Machine-learning estimates, not calculations

Cmcm TiSi2(010) on P4/nmm Ba2OTe(001); surrogate r2SCAN+rVV10 (remark: this method failed a lab check: work of separation); work of separation 0.91 J/m^2
MgB₂ (10-11) on top of NdCd (111); surrogate r2SCAN+rVV10; work of separation 2.16 J/m^2
Li (110) on top of Na₂Se (110); surrogate r2SCAN+rVV10 (remark: this method failed a lab check: work of separation); work of separation 0.73 J/m^2
ZrPtGe (001) on top of BaCu₂S₂ (101); surrogate r2SCAN+rVV10 (remark: this method failed a lab check: work of separation); work of separation 2.07 J/m^2
VN (100) on top of monoclinic ZrO₂ (110); surrogate r2SCAN+rVV10 (remark: this method failed a lab check: work of separation); work of separation 1.43 J/m^2
P63/mmc Er(10-10) on P4/mmm TiAlN2(001) [rock salt (100)]; surrogate r2SCAN+rVV10; work of separation 2.66 J/m^2
RbN₃ (112) on top of InGaAs₂ (001) [zincblende (100)]; surrogate r2SCAN+rVV10; work of separation 0.53 J/m^2
P63/mmc AlTi4N3(0001) on P42/mnm TaO2(100); surrogate r2SCAN+rVV10; work of separation 4.35 J/m^2
Pnma LaScO3(001) on Pm-3m KMgH3(110); surrogate r2SCAN+rVV10; work of separation 1.93 J/m^2
Sb₂Te (0001) on top of BaF₂ (111); surrogate r2SCAN+rVV10 (remark: this method failed a lab check: work of separation); work of separation 0.29 J/m^2
TaN (10-10) [P-62m] on top of rhombohedral Al₂O₃ (01-12); surrogate r2SCAN+rVV10 (remark: this method failed a lab check: work of separation); work of separation 1.95 J/m^2
Pd₄Se (100) on top of CaI₂ (0001); surrogate r2SCAN+rVV10 (remark: this method failed a lab check: work of separation); work of separation 0.62 J/m^2